# Properties predicted by machine learning for possibly hypothetical materials

We ran ML-hybrid DFT (HSE06) on Li3EuNb20O31N (space group P1, No. 1) and found that its predicted VBM–CBM gap is 0.5 eV.
When Hf2ON2 (space group P21/m, No. 11) is calculated with ML-hybrid DFT (HSE06), the predicted VBM–CBM gap is 2.6 eV.
When C16H11Te4O3Bi (space group P-1) is calculated with ML-hybrid DFT (HSE06), the predicted VBM–CBM gap is 1.7 eV.
We ran ML-hybrid DFT (HSE06) on MgNiZrO4 (space group P1, No. 1) and found that its predicted VBM–CBM gap is 4.8 eV.
We ran ML-hybrid DFT (HSE06) on Sr6HfZnAs3N3 (space group Immm) and found that its predicted VBM–CBM gap is 1.0 eV.
When Zn2MnO4 (space group P4122) is calculated with ML-hybrid DFT (HSE06), the predicted VBM–CBM gap is 3.3 eV.
We ran ML-hybrid DFT (HSE06) on YFe3(TlO3)4 (space group R32) and found that its predicted VBM–CBM gap is 1.6 eV.
We ran ML-HSE06+D3 on La2YHf5Ga2As10 (space group R3m, No. 160) and found that its predicted VBM–CBM gap is 0.0 eV.
We ran ML-hybrid DFT (HSE06) on Na3LaPt2Si2O12 (space group C2, No. 5) and found that its predicted VBM–CBM gap is 0.5 eV.
When V2Cr2BiO9 (space group P1, No. 1) is calculated with ML-GW (G0W0 from r2SCAN), the predicted VBM–CBM gap is 1.5 eV.
When Y2Cr7InSe11 (space group Cc) is calculated with ML-hybrid DFT (HSE06), the predicted VBM–CBM gap is 0.7 eV.
We ran ML-hybrid DFT (HSE06) on PtWSe3 (space group P312, No. 149) and found that its predicted VBM–CBM gap is 0.2 eV.